Learned estimates of DFT results for possibly hypothetical materials

compound; theory; remark; result
SrZrO3/Na0.5K0.5SbO3 heterostructure, strained to SrTiO3 (001); an ML model of a dielectric-dependent hybrid with spin–orbit coupling; this method failed a lab check; hole barrier from the first layer into the second 0.28 eV
a-Ti0.7Si0.23La0.07O1.965; ML-r2SCAN+rVV10; a learned potential made the glass; Young's modulus 100 GPa
a-ZrSiOxNy (Zr:Si = 82:18, O:N = 58:42); ML-r2SCAN+rVV10; a learned potential made the glass; Young's modulus 145 GPa
a-Ti0.5Si0.43Al0.07O1.965; ML-r2SCAN+rVV10; a learned potential made the glass; density 2.96 g/cm³